formula & space group & functional & reflectivity for light of wavelength 633 nm [%] \\
\hline
AlCr2Pt4Si3 & P-4m2, #115 & ML-r2SCAN & 49.1 \\
Cu6Ga10Mg4Zn35 & P63/mcm, #193 & ML-r2SCAN & 80.4 \\
Ti10Cu6Bi5As4P5Au10 & Cm & ML-r2SCAN & 51.4 \\
Ag2MnGa & P4/mmm & ML-r2SCAN & 66.5 \\
U6Ti5GeC7 & P-3 & ML-r2SCAN & 51.3 \\
LaTl3Y2 & P21/m, #11 & ML-r2SCAN & 57.8 \\
In2IrNi & P-3m1, #164 & ML-r2SCAN & 55.3 \\
MoNi4Ru & C2/m, #12 & ML-r2SCAN & 68.7 \\
La5Sn2 & C2/c, #15 & ML-r2SCAN & 56.6 \\
BaInZn2 & R3m, #160 & ML-r2SCAN & 53.8 \\
Ag5Br8Cl8LiPd2 & P-42m, #111 & ML-r2SCAN+rVV10 & 28.9 \\
CCrInIr2 & P4/mmm, #123 & ML-r2SCAN & 50.1 \\
Au2PdY5 & Pbam, #55 & ML-r2SCAN & 55.5 \\
ScZrIrRu & F-43m & ML-r2SCAN & 53.3 \\
IrNb4S8 & F-43m, #216 & ML-r2SCAN & 35.2 \\
LiHf9Ga2 & P4/mmm & ML-r2SCAN & 60.6 \\
C3OSc8 & R-3m, #166 & ML-r2SCAN & 39.4 \\
Bi3Mg7 & Immm, #71 & ML-r2SCAN & 59.1 \\
Ag2Au3Cs6Zn & R3m, #160 & ML-r2SCAN & 36.6 \\
AgAuO4Pd & P2/m, #10 & ML-r2SCAN & 34.6 \\
ordered Ba4.5Ca4.5SiIrPd7 & P4, #75 & ML-r2SCAN & 48.1 \\
Pd12Sn3Ti & P4/mmm, #123 & ML-r2SCAN & 66.3 \\
PdRh2Sc2 & Cmc21, #36 & ML-r2SCAN & 53.4 \\
Ca2CoSe4 & Cmce & ML-r2SCAN+U & 33.3 \\